Surrogate-model predictions

Task: estimate the ML-r2SCAN+rVV10 result for Ca$_4$As$_2$O(101) with a ZrRu(110) overlayer (remark: this method failed a lab check: work of separation).
Answer: work of separation 1.71 J/m2

Task: estimate the ML-r2SCAN+rVV10 result for the In(101)/MgTiO$_3$(10$\bar{1}$4) interface (remark: this method failed a lab check: a work of adhesion's change between two substrates).
Answer: work of separation 0.47 J/m2